ML-r2SCAN with HSE06's shift gives amorphous Ge28P23Hf8Se41 (remark: a learned potential made the glass; this method failed a lab check) a predicted optical band gap (Tauc) of 1.15 eV.

ML-r2SCAN with HSE06's shift predicts that a-Zr₀.₅₃Ta₀.₂₂B₀.₁₅Mg₀.₁OxNy (N/(N+O) = 0.08) (remark: a learned potential made the glass; this method failed a lab check) has a predicted optical band gap (Tauc) of 4.28 eV.

ML-r2SCAN with HSE06's shift predicts that a-Ge₁₂Si₂₅Te₆₃ (remark: a learned potential made the glass; this method failed a lab check) has a predicted optical band gap (Tauc) of 0.93 eV.

ML-r2SCAN with HSE06's shift gives a-Hf₀.₇₆Sc₀.₁₅Pb₀.₀₉O₁.₈₃₅ (remark: a learned potential made the glass; this method failed a lab check) a predicted optical band gap (Tauc) of 4.61 eV.

ML-r2SCAN with HSE06's shift predicts that a-As₂₅Ge₂₄Te₅₁ (remark: a learned potential made the glass; this method failed a lab check) has a predicted optical band gap (Tauc) of 0.63 eV.

ML-r2SCAN with HSE06's shift predicts that amorphous Fe61Si35Mg4 oxynitride with 33% N (remark: a learned potential made the glass; this method failed a lab check) has a predicted optical band gap (Tauc) of 3.62 eV.

ML-r2SCAN with HSE06's shift gives a-Si₀.₈₆Zr₀.₁₄OxNy (N/(N+O) = 0.75) (remark: a learned potential made the glass; this method failed a lab check) a predicted optical band gap (Tauc) of 3.60 eV.

ML-r2SCAN with HSE06's shift predicts that a-Hf₀.₈₂Al₀.₁Zr₀.₀₈O₁.₉₅ (remark: a learned potential made the glass; this method failed a lab check) has a predicted optical band gap (Tauc) of 5.43 eV.

ML-r2SCAN with HSE06's shift gives amorphous Sb25Al9Se66 (remark: a learned potential made the glass; this method failed a lab check) a predicted optical band gap (Tauc) of 1.38 eV.

ML-r2SCAN with HSE06's shift gives a-Ta₂O₅-TiO₂-SiO₂ (37.9 mol% Ta₂O₅ and 17.9 mol% SiO₂, balance TiO₂) (remark: a learned potential made the glass; this method failed a lab check) a predicted optical band gap (Tauc) of 4.39 eV.

ML-r2SCAN with HSE06's shift predicts that amorphous Ta29Zn16Si13Te42 (remark: a learned potential made the glass; this method failed a lab check) has a predicted optical band gap (Tauc) of 1.55 eV.

ML-r2SCAN with HSE06's shift gives a-Ge₄₃Sn₁₁Te₃₄Zr₁₂ (remark: a learned potential made the glass; this method failed a lab check) a predicted optical band gap (Tauc) of 0.57 eV.

ML-r2SCAN with HSE06's shift predicts that amorphous Al56Si37N7 oxide (remark: a learned potential made the glass; this method failed a lab check) has a predicted optical band gap (Tauc) of 5.93 eV.

ML-r2SCAN with HSE06's shift predicts that amorphous Ge10S90 (remark: a learned potential made the glass; this method failed a lab check) has a predicted optical band gap (Tauc) of 2.46 eV.

ML-r2SCAN with HSE06's shift gives a-Te₀.₆Ti₀.₄O₂ (remark: a learned potential made the glass; this method failed a lab check) a predicted optical band gap (Tauc) of 3.58 eV.

ML-r2SCAN with HSE06's shift gives a-Sb₉Te₉₁ (remark: a learned potential made the glass; this method failed a lab check) a predicted optical band gap (Tauc) of 0.45 eV.

ML-r2SCAN with HSE06's shift predicts that amorphous Ta68S26Ge6 oxide (remark: a learned potential made the glass; this method failed a lab check) has a predicted optical band gap (Tauc) of 4.67 eV.

ML-r2SCAN with HSE06's shift predicts that a-Ta₂O₅-HfO₂-GeO₂ (34.2 mol% Ta₂O₅ and 22.8 mol% GeO₂, balance HfO₂) (remark: a learned potential made the glass; this method failed a lab check) has a predicted optical band gap (Tauc) of 4.89 eV.

ML-r2SCAN with HSE06's shift predicts that amorphous Al68Y23Si9 oxide (remark: a learned potential made the glass; this method failed a lab check) has a predicted optical band gap (Tauc) of 5.93 eV.

ML-r2SCAN with HSE06's shift gives a-Al₂O₃-SrO-La₂O₃ (27.6 mol% SrO and 9.5 mol% La₂O₃, balance Al₂O₃) (remark: a learned potential made the glass; this method failed a lab check) a predicted optical band gap (Tauc) of 5.92 eV.

ML-r2SCAN with HSE06's shift gives a-Ge₆Sb₈Se₇₀Sn₁₆ (remark: a learned potential made the glass; this method failed a lab check) a predicted optical band gap (Tauc) of 1.22 eV.

ML-r2SCAN with HSE06's shift predicts that a-SiO₂-Al₂O₃-Y₂O₃ (21.8 mol% Al₂O₃ and 6.4 mol% Y₂O₃, balance SiO₂) (remark: a learned potential made the glass; this method failed a lab check) has a predicted optical band gap (Tauc) of 6.54 eV.

ML-r2SCAN with HSE06's shift predicts that amorphous Al46Se40S14 (remark: a learned potential made the glass; this method failed a lab check) has a predicted optical band gap (Tauc) of 2.76 eV.

ML-r2SCAN with HSE06's shift predicts that amorphous Hf50Cu29Al21 oxide (remark: a learned potential made the glass; this method failed a lab check) has a predicted optical band gap (Tauc) of 4.29 eV.